Predictions of a model fitted to DFT for possibly hypothetical materials:

formula  symmetry  case  theory  result
Ca2Ru3Ge5  No. 72  neutral Ge monovacancy (V_Ge), Ge-rich chemical potentials  ML-r²SCAN  ΔM_net 0.0 μ_B
Zn2Ni2GeO7  No. 1  -  ML-r²SCAN  atomisation energy per atom 4.4 eV per atom